Approximate values: calculated results with some random noise added.

The entry for vacancy-mediated N diffusion on the O sublattice in θ-alumina (q = +1) records the approximate r2SCAN upper bound on the migration barrier (in all three dimensions) as about 4.08 eV.
Method: approximate r2SCAN; property: upper bound on the migration barrier (in all three dimensions); structure: As migration by the interstitial mechanism in ZrSiO4 (I41/amd, zircon-type, charge +3); value: 2.00 eV.
Using approximate r2SCAN, we find that the upper bound on the migration barrier (in all three dimensions) for diffusion of interstitial K in orthorhombic yttrium fluoride (q = +1) is 1.5 eV.
System: diffusion of interstitial Cr in polar orthorhombic hafnium oxide (q = +3, unpaired electrons: 3); functional: approximate r2SCAN; upper bound on the migration barrier (in all three dimensions): 4.1 eV.
In the approximate r2SCAN description of F migration by the vacancy mechanism in LiTaO3 (R3c, rhombohedral, on O's site, paired with a vacancy of O, charge +1), the upper bound on the migration barrier (in all three dimensions) is 1.93 eV.
For diffusion of interstitial Ge in gallium nitride (GaN) (q = +4) (remark: In r2SCAN a form with the displaced host atom further from the guest, or the host further rearranged, lies up to 0.5 eV below the lowest compact form), the upper bound on the migration barrier (in all three dimensions) expected from approximate r2SCAN is 1.32 eV.
In approximate r2SCAN, the upper bound on the migration barrier (in all three dimensions) associated with diffusion of interstitial Sb in rutile titanium dioxide (q = +5) (remark: r2SCAN's barrier changed by -0.58 eV from the smaller supercell to the larger, so it may not be converged in the cell's size) is 2.4 eV.
Applied to W migration by the interstitial mechanism in ZrO2 (P21/c, monoclinic, charge +2), approximate r2SCAN gives the upper bound on the migration barrier (in all three dimensions) as about 2.95 eV.
Based on approximate r2SCAN, the upper bound on the migration barrier (in all three dimensions) for diffusion of interstitial Zn in monoclinic zirconia (q = 0) is estimated at about 2.68 eV.
With approximate r2SCAN, the upper bound on the migration barrier (in all three dimensions) for diffusion of interstitial Si in monoclinic hafnium oxide (q = +4) is 3.31 eV.
Method: approximate r2SCAN; property: upper bound on the migration barrier (in all three dimensions); structure: Hf migration by the vacancy mechanism in ZrO2 (P21/c, monoclinic, on Zr's site, paired with a vacancy of Zr, charge -4); value: 3.69 eV.
Modelling Hf migration by the vacancy mechanism in TiO2 (I41/amd, anatase, on Ti's site, paired with a vacancy of Ti, charge -4) (remark: The r2SCAN search in 216 sites also met a path whose top is at only about 2.3 eV) with approximate r2SCAN, one finds that the upper bound on the migration barrier (in all three dimensions) is 3.0 eV.
In approximate r2SCAN, the upper bound on the migration barrier (in all three dimensions) associated with diffusion of interstitial Mo in rhombohedral yttrium oxyfluoride (q = +2) (remark: In r2SCAN the search met a form with two or more host atoms on other elements' sites, 3.9 eV under the path's top; The program warned of excitonic_instability at the lowest form or on the highest hop, so an electronic state may not be the lowest) is 6.2 eV.
Estimated upper bound on the migration barrier (in all three dimensions) for Pd migration by the interstitial mechanism in La2O3 (P-3m1, hexagonal, charge 0) (approximate r2SCAN): about 0.42 eV.
Evaluating the upper bound on the migration barrier (within the (1 0 0) plane) for diffusion of interstitial Br in β-gallium oxide (q = -1) (remark: In r2SCAN a form with the displaced host atom further from the guest, or the host further rearranged, lies up to 0.2 eV below the lowest compact form) with approximate r2SCAN gives 3.08 eV.
The approximate r2SCAN upper bound on the migration barrier (in all three dimensions) for diffusion of interstitial Sn in zircon-type hafnium silicate (q = +4) is 2.02 eV.
Note that the approximate r2SCAN upper bound on the migration barrier (within the (2 0 1) plane) for diffusion of interstitial P in β-gallium oxide (q = +3) is about 3.2 eV.
For reference, the approximate r2SCAN upper bound on the migration barrier (in all three dimensions) for vacancy-mediated Cl diffusion on the O sublattice in hexagonal lanthanum oxide (q = +1) (remark: If the spin changes on the way, to 2 unpaired electrons, the barrier in r2SCAN could be as low as 2.40 eV; If the spin changes on the way, to 2 unpaired electrons, the barrier in HSE06 could be as low as 2.57 eV) is 3.0 eV.
